{"compound": "amorphous Hf76Al14Ti10 oxide", "method": "ML-r2SCAN+rVV10", "remark": "a learned potential made the glass", "gravimetric density [g/cc]": 8.3}
{"compound": "AgScS2", "space_group": "P21/m", "method": "ML-DFT (r2SCAN)", "valence-band hole effective mass [mₑ]": 0.7}
{"compound": "largely disordered AlNi on amorphous Al2O3", "method": "ML-DFT (r2SCAN)", "remark": "a learned potential made the glass", "W_sep (unrelaxed) [J/m^2]": 2.0}
{"compound": "(11-1) monoclinic MgAlGeN3 surface", "space_group": "No. 9", "method": "ML-DFT (r2SCAN)", "ionization energy [eV]": 5.2}
{"compound": "Rb2ZrBr2Cl4", "space_group": "C2/m", "method": "ML-r2SCAN+rVV10", "CBM effective mass [mₑ]": 2.5}
{"compound": "(10-14) rhombohedral InGaF6 surface", "space_group": "No. 148", "system": "from the bulk band edges", "method": "ML-r2SCAN+U", "ionization energy [eV]": 11.4}
{"compound": "(0001) hexagonal Y3Hf2C4N3 surface", "space_group": "No. 186", "method": "ML-DFT (r2SCAN)", "surface energy [J/m^2]": 1.8}
{"compound": "(0001) rhombohedral Tl4CaSc(PO4)3 surface", "space_group": "No. 161", "method": "ML-DFT (r2SCAN)", "surface energy [J/m^2]": 0.3}
{"compound": "Zr", "space_group": "P63/mmc", "system": "dilute Ir solute", "method": "ML-DFT (r2SCAN)", "ΔH_sol (elemental solute reference) [eV]": -0.6}
{"compound": "YAu on c-BN(110)", "method": "ML-r2SCAN with HSE06 band edges", "remark": "this method failed a lab check", "Ec − EF at the interface [eV]": 2.6}
{"compound": "La2Pd15Ag2", "space_group": "R-3m", "method": "ML-DFT (r2SCAN)", "plasma energy ħω_p [eV]": 2.9}
{"compound": "amorphous Te0.44Ge0.33Sb0.15Se0.08", "method": "ML-r2SCAN+D3", "remark": "a learned potential made the glass", "estimated band gap Eg excluding band-tail states [eV]": 1.0}